Estimates from a network trained on simulations for real and hypothetical materials

We ran ML-r²SCAN+rVV10 on glassy (TiO$_{2}$)$_{0.71}$(Sc$_{2}$O$_{3}$)$_{0.194}$(La$_{2}$O$_{3}$)$_{0.097}$ (remark: a learned potential made the glass) and found that its dens. is 4.39 g/cm^3. We ran ML-r²SCAN on glassy Si$_{0.67}$B$_{0.19}$Al$_{0.08}$Ca$_{0.06}$O$_{1.313}$N$_{0.328}$ (remark: a learned potential made the glass) and found that its static relative permittivity is 5.25. When a (0001) slab of ScRu$_{2}$Pd$_{2}$ [P-3m1] is calculated with ML-r²SCAN, the WF is 4.60 eV. We ran ML-r²SCAN on Ra$_{2}$HfH$_{8}$ [Cm] and found that its bulk elastic modulus is 35.8 GPa.